Surrogate-model predictions (not simulated directly)

Formula  Method  Density [g/cm³]
glassy Si-Ti-O (cation ratio Si:Ti = 57:43)  an ML model of a learned potential  2.80
glassy GeYON (28.7 at.% Ge, 9.6 at.% Y, 42 at.% O and 19.8 at.% N)  an ML model of a learned potential  4.37
glassy Te-Ge-Si-S (31 at.% Ge, 13 at.% Si and 7 at.% S, balance Te)  an ML model of a learned potential  4.68
amorphous Ta57Si29Sc10Mg4 oxide  an ML model of a learned potential  5.26
glassy scandium titanium oxide (Sc0.94Ti0.06O1.53)  an ML model of a learned potential  3.85
amorphous As22Sb13Se48Te17  an ML model of a learned potential  4.85
glassy Se-Ge-Ga-Si (33 at.% Ge, 14 at.% Ga and 7 at.% Si, balance Se)  an ML model of a learned potential  4.53
glassy Se-Ge-Te-As (31 at.% Ge, 18 at.% Te and 13 at.% As, balance Se)  an ML model of a learned potential  4.60
glassy scandium aluminum tantalum oxide (Al/(Sc+Al+Ta) = 0.25, Ta/(Sc+Al+Ta) = 0.18)  an ML model of a learned potential  4.68
glassy SiLaYON (22.6 at.% Si, 16.1 at.% La, 1.6 at.% Y, 35.8 at.% O and 23.9 at.% N)  an ML model of a learned potential  4.61
glassy tantalum silicon yttrium aluminum oxide (Si/(Ta+Si+Y+Al) = 0.28, Y/(Ta+Si+Y+Al) = 0.2, Al/(Ta+Si+Y+Al) = 0.12)  an ML model of a learned potential  5.15
glassy silicon yttrium aluminum oxide (Y/(Si+Y+Al) = 0.31, Al/(Si+Y+Al) = 0.28)  an ML model of a learned potential  3.40
glassy aluminum magnesium silicon oxide (Mg/(Al+Mg+Si) = 0.36, Si/(Al+Mg+Si) = 0.12)  an ML model of a learned potential  2.80
glassy Se-Te-Ge (33 at.% Te and 22 at.% Ge, balance Se)  an ML model of a learned potential  4.57
glassy silicon strontium scandium aluminum oxide (Si0.8Sr0.07Sc0.07Al0.06O1.865)  an ML model of a learned potential  2.45
glassy scandium tantalum oxide (Ta/(Sc+Ta) = 0.4)  an ML model of a learned potential  5.57
glassy Ge-Te-Ga-Sb (27 at.% Te, 23 at.% Ga and 9 at.% Sb, balance Ge)  an ML model of a learned potential  5.17
glassy S-Si-Sb (28 at.% Si and 19 at.% Sb, balance S)  an ML model of a learned potential  2.48
glassy Se-Ge-S-Te (32 at.% Ge, 23 at.% S and 10 at.% Te, balance Se)  an ML model of a learned potential  3.83
amorphous Ga83Mg12Sr5 oxide  an ML model of a learned potential  4.14
glassy SiScON (34.8 at.% Si, 2.2 at.% Sc, 42.8 at.% O and 20.1 at.% N)  an ML model of a learned potential  2.61
glassy Si5TeS4  an ML model of a learned potential  2.43
glassy silicon strontium lanthanum oxide (Sr/(Si+Sr+La) = 0.23, La/(Si+Sr+La) = 0.15)  an ML model of a learned potential  3.50
glassy SiMgYON (17.4 at.% Si, 15.3 at.% Mg, 8.7 at.% Y, 49.2 at.% O and 9.4 at.% N)  an ML model of a learned potential  3.40
glassy silicon aluminum lanthanum tantalum oxide (Al/(Si+Al+La+Ta) = 0.1, La/(Si+Al+La+Ta) = 0.09, Ta/(Si+Al+La+Ta) = 0.08)  an ML model of a learned potential  2.98
glassy germanium strontium lanthanum magnesium oxide (Ge0.84Sr0.06La0.06Mg0.04O1.87)  an ML model of a learned potential  3.63
glassy SrSiON (30.8 at.% Sr, 15.9 at.% Si, 34.6 at.% O and 18.6 at.% N)  an ML model of a learned potential  4.04
glassy Se-Ge-Te-Si (34 at.% Ge, 16 at.% Te and 9 at.% Si, balance Se)  an ML model of a learned potential  4.44
glassy S-As-Se (25 at.% As and 23 at.% Se, balance S)  an ML model of a learned potential  3.11
amorphous Sr66Si34 oxynitride with 40% N  an ML model of a learned potential  4.04
glassy silicon lanthanum titanium oxide (La/(Si+La+Ti) = 0.34, Ti/(Si+La+Ti) = 0.04)  an ML model of a learned potential  3.78
glassy scandium silicon titanium oxide (Si/(Sc+Si+Ti) = 0.32, Ti/(Sc+Si+Ti) = 0.11)  an ML model of a learned potential  3.30